Estimates, from a fitted model

Columns: ML-estimated thermal conductivity [W/(m K)]; ML-estimated tensile modulus [GPa]
Ba3GaSb3: 0.86 45.6
Ho9Ta3MnO23: 1.41 203
TaSnSe2: 12.1 68
LaAgSeO (P4/nmm, No. 129): 1.76 88
Ca1.004Mg0.982Fe0.0099La0.0011Mn0.003C2O6: 5.6 118
Ca3BaIrO6: 2.15 131
Nd3CoO6: 2.30 151
K3PrSb2 (P-3m1): 1.02 30.4